Estimated by a model fitted to DFT

ML-r²SCAN+rVV10 gives Ba₂NF(101̄4) on a SrAs(101̄0) substrate a work of separation of 0.97 J/m².